Crystal; Space group; System; Functional; Result
W₅Hf₃; Im-3m; -; ML-DFT (r2SCAN); elastic modulus c44 78.6 GPa
Si₆IrOsW₆N₈; Cmcm; -; ML-DFT (r2SCAN); reflectance at a wavelength of 550 nm 39.2 %
AuCuTl₂O₂; F222; -; ML-r2SCAN+U; estimated min. direct gap 1.03 eV
Ag₂GeS₃; Pnnm; -; ML-r2SCAN+rVV10 shifted to the HSE06 gap; 589 nm refractive index 2.80
Y4BiSnS2; P2/m; -; ML-DFT (r2SCAN); volume-normalised absorption cross-section of a small spherical particle in water over 700–1350 nm 8.33 μm²/μm³
Zn2In4B4As3P3Ir22; Cmmm; -; ML-DFT (r2SCAN); elastic modulus c33 359 GPa
Cu₂RaBaS₄O₁₆; P-1; -; ML-DFT (r2SCAN); separation between the lowest conduction band and the next one of the same spin 1.12 eV
Sr4Cu3Zn; Pmm2; -; ML-DFT (r2SCAN); volume-normalised absorption cross-section of a small spherical particle in water over 400–700 nm 40.0 μm²/μm³
CaNi2TeO6; P21/c; -; ML-r2SCAN+U and HSE06; ionic dielectric constant ε_ion 10.0
TlY₁₁Te₅P₃Se₂; R-3m; -; ML-DFT (r2SCAN); RMS Fermi velocity 4.34 ×10⁵ m/s
Li2ThF6; Immm; -; ML-r2SCAN with spin–orbit coupling; conduction-band spin-splitting coefficient α 0.0000 eV Å
Pb₃AlLu₂Ca₄O₁₂; Fmm2; -; ML-DFT (r2SCAN); universal elastic anisotropy (A_U) 0.33
TiIn₂Cu₂S₄; P4₂/mcm; -; ML-SCAN; ρ_calc 4.42 g/cc
Tl2MnSnS4; Pmn21; -; ML-r2SCAN and PBEsol+U; maximum longitudinal piezoelectric voltage coefficient 100 mV m/N
SrSb₄O₁₁; P6₃22; at T = 300 K; ML-DFT (r2SCAN); frequency below which phonons contribute 90% of κ_L 176 cm^-1
CuBi₂F₈; C2/m; -; ML-r2SCAN+U; ΔE to next VB (same spin) 0.291 eV